ML estimates for known or invented materials (not simulated directly)

formula	space group	case	method	remark	result
film of TiO2(100) [P42/mnm] on cubic InP(110)	-	-	ML-r2SCAN+rVV10	this method failed a lab check	ideal work of separation 0.4 J/m²
LiCaGaAs5S6(011) surface	No. 2	-	ML-r2SCAN meta-GGA	-	surface energy γ 0.2 J/m²
1L-SnSe/Zr(0001)	-	-	ML-r2SCAN+rVV10	-	work of separation without relaxation 4.2 J/m²
Be0.7Si0.3O1.3/4H-SiC	-	-	ML-r2SCAN with hybrid band edges	a learned potential made the glass; this method failed a lab check	conduction band offset ΔE_c (positive if lower in the semiconductor) 2.3 eV
film of orthorhombic BaPdS2(110) on B2 PrMg(100)	-	-	ML-r2SCAN+rVV10	this method failed a lab check	ideal work of separation 2.7 J/m²
Sr2Ru4Ge3Sn	No. 115	-	ML-r2SCAN meta-GGA	-	K_0 106 GPa
WV3Te6Se2	P-6m2	-	ML-r2SCAN+rVV10	-	heat of formation -0.4 eV/atom
MgBe2Te3	Imm2	-	ML-r2SCAN+rVV10	-	K_0 52 GPa
Na(110) on a WO3(−101) substrate	-	-	ML-r2SCAN+rVV10 with HSE06 band edges	-	n-type SBH -0.1 eV
AlAs/Ga0.1875Al0.8125As interface, (110) orientation, at the in-plane lattice constant of GaAs	-	-	ML-HSE06 with spin–orbit coupling	this method failed a lab check	valence band offset ΔE_v (positive if lower in the second layer) -0.1 eV
Cs2LiAlF6	Fm-3m	(111) surface	ML-r2SCAN meta-GGA	-	ionization potential 6.8 eV
amorphous 59SiO2–25MgO–16SrO (mol%)	-	-	ML-r2SCAN meta-GGA	a learned potential made the glass	E_form -3.0 eV/atom
RbHSO4	P21/c	-	ML-r2SCAN meta-GGA	-	electronic dielectric permittivity ε_el (r2SCAN meta-GGA) 2.2
Cu3Ag9P4Se3S9	No. 62	V_{P}[0] defect, P-rich	ML-r2SCAN meta-GGA	-	E_form 2.0 eV
La2LuN3(10-12) surface	No. 164	-	ML-r2SCAN meta-GGA	-	energy of adsorption of OH (r²SCAN meta-GGA) -0.6 eV
a-Hf0.53Zr0.31Al0.16O1.326N0.396	-	-	ML-r2SCAN with HSE06's shift	a learned potential made the glass; this method failed a lab check	predicted Tauc bandgap E_g 3.8 eV